Learned estimates of DFT results for real and hypothetical materials (not calculations):

Within ML-r²SCAN shifted to the HSE06 gap, HfSiOsO₆ [P312] is found to have a limiting efficiency of a 0.5-micrometre-thick solar cell based on the direct absorption spectrum of 21 %.
ZnCaNa₂Sb₂ [Pmc2₁] was studied in ML-r²SCAN+rVV10 shifted to the HSE06 gap, where its limiting efficiency of a 0.5-micrometre-thick solar cell based on the direct absorption spectrum equals 20 %.
Si₁₂H₁₁BrO [P1̄] was studied in ML-r²SCAN+rVV10 shifted to the HSE06 gap, where its limiting efficiency of a 0.5-micrometre-thick solar cell based on the direct absorption spectrum equals 9 %.
C₂₁H₁₃CdNO₄ [P1̄] was studied in ML-r²SCAN+rVV10 shifted to the HSE06 gap, where its limiting efficiency of a 0.5-micrometre-thick solar cell based on the direct absorption spectrum equals 1 %.
In₂Na₂SiS₆ [Cc] was studied in ML-r²SCAN+rVV10 shifted to the HSE06 gap, where its limiting efficiency of a 0.5-micrometre-thick solar cell based on the direct absorption spectrum equals 1 %.
Within ML-r²SCAN shifted to the HSE06 gap, SrP₂O₆ (strontium metaphosphate) [Cc] is found to have a limiting efficiency of a 0.5-micrometre-thick solar cell based on the direct absorption spectrum of 0 %.
Within ML-r²SCAN shifted to the HSE06 gap, NpBaF₇ [P2₁/m] is found to have a limiting efficiency of a 0.5-micrometre-thick solar cell based on the direct absorption spectrum of 0 %.
CrBiS₃ [P2₁/m] was studied in ML-r²SCAN+rVV10 shifted to the HSE06 gap, where its limiting efficiency of a 0.5-micrometre-thick solar cell based on the direct absorption spectrum equals 21 %.
Mn₃Y₃Ba₃S₄O₈ [C2] was studied in ML-r²SCAN shifted to the HSE06 gap, where its limiting efficiency of a 0.5-micrometre-thick solar cell based on the direct absorption spectrum equals 19 %.
Within ML-r²SCAN shifted to the HSE06 gap, Rb₂Cs₂B₁₀O₁₇ [C2/c] is found to have a limiting efficiency of a 0.5-micrometre-thick solar cell based on the direct absorption spectrum of 0 %.
Within ML-r²SCAN+rVV10 shifted to the HSE06 gap, CdAg₂GeSe₂S₂ [C2] is found to have a limiting efficiency of a 0.5-micrometre-thick solar cell based on the direct absorption spectrum of 30 %.
C₈H₄F₆N₄Hg [P6₄] was studied in ML-r²SCAN+rVV10 shifted to the HSE06 gap, where its limiting efficiency of a 0.5-micrometre-thick solar cell based on the direct absorption spectrum equals 0 %.
Within ML-r²SCAN shifted to the HSE06 gap, RuO [Fm3̄m] is found to have a limiting efficiency of a 0.5-micrometre-thick solar cell based on the direct absorption spectrum of 13 %.
ScMg₂CuTe₄ [I4̄2m] was studied in ML-r²SCAN+rVV10 shifted to the HSE06 gap, where its limiting efficiency of a 0.5-micrometre-thick solar cell based on the direct absorption spectrum equals 8 %.
Within ML-r²SCAN shifted to the HSE06 gap, BaRbF₃ [P6₃/mmc] is found to have a limiting efficiency of a 0.5-micrometre-thick solar cell based on the direct absorption spectrum of 0 %.
Within ML-r²SCAN+U shifted to the HSE06 gap, Mn₅PaNpCa₁₀O₂₂ [P1̄] is found to have a limiting efficiency of a 0.5-micrometre-thick solar cell based on the direct absorption spectrum of 19 %.
RbIOF₄ [Pnma] was studied in ML-r²SCAN shifted to the HSE06 gap, where its limiting efficiency of a 0.5-micrometre-thick solar cell based on the direct absorption spectrum equals 0 %.
Rb2BrF [P21] was studied in ML-r²SCAN+rVV10 shifted to the HSE06 gap, where its limiting efficiency of a 0.5-micrometre-thick solar cell based on the direct absorption spectrum equals 0 %.
Within ML-r²SCAN shifted to the HSE06 gap, La2WH6 [Fm-3m] is found to have a limiting efficiency of a 0.5-micrometre-thick solar cell based on the direct absorption spectrum of 17 %.
Fr2MoCl6 [Fm-3m] was studied in ML-r²SCAN+U+rVV10 shifted to the HSE06 gap, where its limiting efficiency of a 0.5-micrometre-thick solar cell based on the direct absorption spectrum equals 13 %.
Within ML-r²SCAN shifted to the HSE06 gap, Hg3MnSe4 [I-42m] is found to have a limiting efficiency of a 0.5-micrometre-thick solar cell based on the direct absorption spectrum of 19 %.
MnZn₂Br₆ [P3̄1m] was studied in ML-r²SCAN+U+rVV10 shifted to the HSE06 gap, where its limiting efficiency of a 0.5-micrometre-thick solar cell based on the direct absorption spectrum equals 0 %.
Sn₂₄ScLa₃Rb₆Cs₂ [Cm] was studied in ML-r²SCAN+rVV10 shifted to the HSE06 gap, where its limiting efficiency of a 0.5-micrometre-thick solar cell based on the direct absorption spectrum equals 17 %.
Within ML-r²SCAN+rVV10 shifted to the HSE06 gap, PbTl₂Se₂ [R3̄m] is found to have a limiting efficiency of a 0.5-micrometre-thick solar cell based on the direct absorption spectrum of 7 %.